monoclinic O₂H₈Cl₆CuNZr (P2₁/c) by ML-r2SCAN+rVV10 shifted to the HSE06 gap -> estimated absorption onset energy minus bandgap 0.057 eV
P20H12Cd3N14S6 (P-1) by ML-r2SCAN + spin-orbit coupling -> valence-band spin-splitting coefficient α 0.0000 eV Å
tetragonal Ba-Sr-Zn compound Ba₅Sr₃Zn₃ (P4₂/mnm) by ML-DFT (r2SCAN) -> reflectance (λ = 450 nm) 49.4 %
Y3FeZn (C2/m) by ML-DFT (r2SCAN) -> ρλ 31.4 ×10⁻¹⁶ Ω m²